Surrogate-model predictions

Q: What does ML-r²SCAN+rVV10 give for cubic MgAu(110)/hexagonal CdS(112̄0) (remark: this method failed a lab check: work of separation)?
A: The ideal work of separation is 0.92 J m⁻².

Q: What does ML-r²SCAN+rVV10 give for Pm-3m YZn(110) on C2/m Ni3Sn4(20-1)?
A: The ideal work of separation is 2.54 J m⁻².

Task: estimate the ML-r²SCAN+rVV10 result for A15 W(110)/trigonal GeO₂(101̄1) (remark: this method failed a lab check: work of separation).
Answer: ideal work of separation 3.15 J m⁻²

Q: What does ML-r²SCAN+rVV10 give for Pm-3m SrTl(100) on F-43m InSb(100) (remark: this method failed a lab check: work of separation)?
A: The ideal work of separation is 1.39 J m⁻².

Task: estimate the ML-r²SCAN+rVV10 result for the PbF₂(110)–Ce(001) interface (remark: this method failed a lab check: a work of adhesion's change between two substrates).
Answer: ideal work of separation 2.47 J m⁻²

Q: What does ML-r²SCAN+rVV10 give for Pm-3m TiRe(110) on Pm-3m NdZn(110)?
A: The ideal work of separation is 3.37 J m⁻².

Q: What does ML-r²SCAN+rVV10 give for face-centered cubic Au(110)/cubic Rb₂PtCl₆(110) (remark: this method failed a lab check: work of separation)?
A: The ideal work of separation is 0.45 J m⁻².

Q: What does ML-r²SCAN+rVV10 give for hexagonal VB₂(101̄1)/body-centered cubic Li(110)?
A: The ideal work of separation is 2.27 J m⁻².